Surrogate-model predictions for materials that may not exist.

| crystal | space group | method | remark | result |
|---|---|---|---|---|
| GaAs/AlP0.4375As0.5625 interface grown on ZnS(110) | - | ML-HSE06 + spin-orbit coupling | this method failed a lab check | valence band discontinuity ΔEv (positive if higher in GaAs) 0.89 eV |
| Y15Si4Ge2 | #26 | ML-r2SCAN meta-GGA | - | formation energy -0.58 eV/atom |
| a-Ge23Se8Si69 | - | ML-r2SCAN with HSE06's shift | a learned potential made the glass; this method failed a lab check | estimated optical band gap Eg from the Tauc plot 1.11 eV |
| InGaFe2O6 | #176 | ML-r2SCAN meta-GGA | - | shear modulus 66 GPa |
| RaThAs2 | #166 | ML-r2SCAN+rVV10 | - | shear modulus 36.7 GPa |
| a-SiZrBOxNy (Si:Zr:B = 74:17:9, O:N = 41:59) | - | ML-r2SCAN+rVV10 | a learned potential made the glass | formation energy relative to the pure elements -1.84 eV/atom |
| FeNb2Te6 | #8 | ML-r2SCAN+rVV10 | - | shear modulus 20.4 GPa |
| BiCuW2O8 | #2 | ML-HSE06 hybrid DFT | - | estimated bandgap energy 2.36 eV |
| MoTe2 monolayer–a-Nb0.6Sc0.4O1.8N0.2 interface | - | ML-r2SCAN with hybrid band edges | a learned potential made the glass; this method failed a lab check | electron barrier height 0.25 eV |
| Mg in Ni at 850 K | - | ML-r2SCAN meta-GGA | - | ΔG_seg (bulk → GB) -0.55 eV |
| Nd28C2O41 | #147 | ML-r2SCAN meta-GGA | 4f levels left out | estimated bandgap energy 3.45 eV |
| a-N45Y55 | - | ML-r2SCAN meta-GGA | a learned potential made the glass; the modulus is about 15% above a fully relaxed glass's | Young's modulus 90 GPa |